A fitted model's guesses for possibly hypothetical materials (not simulated directly):

Crystal  Functional  Remark  Rigid work of separation [J/m^2]
SiO2 with a Fe3Zr metal gate  ML-r²SCAN  a learned potential made the glass  2.4
Al2O3 with a Sn3Pt metal gate  ML-r²SCAN  a learned potential made the glass  0.4
HfO2 with a crystalline OsRh metal gate, interfacial oxygen 7 nm⁻²  ML-r²SCAN  a learned potential made the glass  1.6
ZrO2 with an InIr metal gate, interfacial oxygen 4.5 nm⁻²  ML-r²SCAN  a learned potential made the glass  2.7
crystalline HfMo on amorphous Al2O3 with 2 O/nm² between them  ML-r²SCAN  a learned potential made the glass  3.2
MoOs on amorphous SiO2  ML-r²SCAN  a learned potential made the glass  1.6
Al2O3 with a crystalline NiRh metal gate  ML-r²SCAN  a learned potential made the glass  1.3
Bi3Cr on amorphous ZrO2  ML-r²SCAN  a learned potential made the glass  0.3
crystalline TaVN2 on amorphous ZrO2  ML-r²SCAN  a learned potential made the glass  2.5
HfO2 with a largely disordered BeTa metal gate, interfacial oxygen 4.5 nm⁻²  ML-r²SCAN  a learned potential made the glass  3.3
ZrO2 with a largely disordered Y metal gate, interfacial oxygen 4.5 nm⁻²  ML-r²SCAN  a learned potential made the glass  5.1
HfSiO4 with an Y3Mo metal gate  ML-r²SCAN  a learned potential made the glass  3.0